Estimates, from a fitted model

Columns: ML-estimated band gap [electron volts]; ML-estimated melting point [kelvin]
NaScZn<sub>2</sub>Se<sub>4</sub>, 2.0 1300
Ni<sub>0.8</sub>Mg<sub>0.2</sub>Se, 0.53 1200
NdCuTe<sub>0.9</sub>W<sub>0.1</sub>O, 2.0 1700
EuGdAg0.25Cu0.75Se3, 1.7 1500
Ba<sub>3</sub>Dy<sub>2</sub>P<sub>4</sub>S<sub>11.2</sub>O<sub>4.8</sub>, 3.7 1300
Cs4Sr0.6Ba0.4Sn3Se9, 2.1 1000
La2Ta3Mo2NO15, 2.9 1600
Nd<sub>2</sub>MnO<sub>4</sub> (Fd-3m, cubic), 3.0 2000
Cs2DyCu3O4, 2.4 1300
Li<sub>2</sub>CdGe<sub>0.8</sub>Si<sub>0.2</sub>S<sub>4</sub>, 3.2 1200
BaKSb, 1.2 1300
MnTlSe<sub>2</sub>, 0.9 1100
K<sub>2</sub>NbLiTe<sub>4</sub>, 1.6 930
Li<sub>2</sub>Cd<sub>0.92</sub>Zn<sub>0.08</sub>GeS<sub>4</sub>, 3.2 1200
Mg<sub>4</sub>Nb<sub>0.2</sub>Ta<sub>1.8</sub>O<sub>9</sub>, 4.9 2100
Ti<sub>6</sub>H<sub>20</sub>Cl<sub>14</sub>O<sub>9</sub>, 2.5 520